Surrogate-model predictions for known or invented materials.

With ML-r2SCAN+rVV10, we obtain for C54 RuAl2(001) deposited on tetragonal Ga2AsP(001) [zincblende (100)] (remark: this method failed a lab check) a W_sep of 1.70 J m⁻².
With ML-r2SCAN+rVV10, we obtain for cubic Fe4N(110) deposited on SiC(110) [F-43m] (remark: this method failed a lab check) a W_sep of 3.51 J m⁻².
Calculations on orthorhombic CsS(011) deposited on hexagonal AcBr3(10-10) with ML-r2SCAN+rVV10 (remark: this method failed a lab check) yield a W_sep of 0.20 J m⁻².
Calculations on hexagonal Ti(0001) deposited on cubic ZnTe(100) with ML-r2SCAN+rVV10 (remark: this method failed a lab check) yield a W_sep of 2.24 J m⁻².
With ML-r2SCAN+rVV10, we obtain for B2 HoHg(100) deposited on cubic BaZrO3(100) (remark: this method failed a lab check) a W_sep of 2.24 J m⁻².
Calculations on trigonal CaMg2N2(10-11) deposited on monoclinic Al2O3(100) with ML-r2SCAN+rVV10 (remark: this method failed a lab check) yield a W_sep of 1.21 J m⁻².
With ML-r2SCAN+rVV10, we obtain for P6/mmm ZrB2(10-11) on P63/mmc MoTe2(0001) (remark: this method failed a lab check) a W_sep of 0.79 J m⁻².
With ML-r2SCAN+rVV10, we obtain for cubic KZnF3(110) deposited on zircon TbVO4(100) (remark: this method failed a lab check) a W_sep of 1.27 J m⁻².
Calculations on tetragonal Rb2HgO2(001) deposited on spinel ZnCr2O4(100) with ML-r2SCAN+rVV10 (remark: this method failed a lab check) yield a W_sep of 0.91 J m⁻².
Calculations on R3m BaTiO3(11-20) on P3121 BaZnO2(0001) with ML-r2SCAN+rVV10 (remark: this method failed a lab check) yield a W_sep of 1.67 J m⁻².
Calculations on orthorhombic Hf3AlN(021) deposited on cubic antiperovskite Na3OCl(110) with ML-r2SCAN+rVV10 (remark: this method failed a lab check) yield a W_sep of 1.48 J m⁻².
Calculations on Fm-3m LuN(100) on Pm-3m BaSnO3(100) with ML-r2SCAN+rVV10 (remark: this method failed a lab check) yield a W_sep of 1.80 J m⁻².
With ML-r2SCAN+rVV10, we obtain for cubic ErAuSn(110) deposited on trigonal Ge2Sb2Te5(0001) (remark: this method failed a lab check) a W_sep of 0.96 J m⁻².
Calculations on cubic Pd13Te3(100) deposited on cubic CoSi2(110) with ML-r2SCAN+rVV10 (remark: this method failed a lab check) yield a W_sep of 3.49 J m⁻².
With ML-r2SCAN+rVV10, we obtain for TaN(11-20) [P-62m] deposited on hexagonal NbN(10-10) (remark: this method failed a lab check) a W_sep of 2.52 J m⁻².
With ML-r2SCAN+rVV10, we obtain for CrSi2-type TaGe2(10-10) deposited on cubic PrN(100) (remark: this method failed a lab check) a W_sep of 2.10 J m⁻².
With ML-r2SCAN+rVV10, we obtain for hexagonal C(0001) deposited on hexagonal Co(0001) (remark: this method failed a lab check) a W_sep of 0.66 J m⁻².
Calculations on trigonal Li2ZrF6(10-10) deposited on rhombohedral MgPdF6(01-12) with ML-r2SCAN+rVV10 (remark: this method failed a lab check) yield a W_sep of 0.40 J m⁻².
With ML-r2SCAN+rVV10, we obtain for cubic CoAl2O4(100) deposited on B1 LiF(100) (remark: this method failed a lab check) a W_sep of 0.80 J m⁻².
Calculations on cubic ScSe(100) deposited on orthorhombic SiSe2(010) with ML-r2SCAN+rVV10 (remark: this method failed a lab check) yield a W_sep of 0.42 J m⁻².
Calculations on cubic HfN(100) deposited on rhombohedral LaAlO3(11-20) with ML-r2SCAN+rVV10 (remark: this method failed a lab check) yield a W_sep of 1.80 J m⁻².
With ML-r2SCAN+rVV10, we obtain for tetragonal Zn3P2(100) deposited on cubic FeSi(110) (remark: this method failed a lab check) a W_sep of 2.21 J m⁻².
Calculations on tetragonal CsN3(110) deposited on hexagonal Al5C3N(0001) with ML-r2SCAN+rVV10 (remark: this method failed a lab check) yield a W_sep of 0.27 J m⁻².
With ML-r2SCAN+rVV10, we obtain for cubic LaZn(100) deposited on monoclinic BiVO4(110) (remark: this method failed a lab check) a W_sep of 3.10 J m⁻².